- GaSb(100) (F4̄3m) on top of Ca₂TiO₄(001) (I4/mmm): ML-r²SCAN+rVV10 with HSE06 band edges valence band lineup (GaSb measured from Ca₂TiO₄) 3.49 eV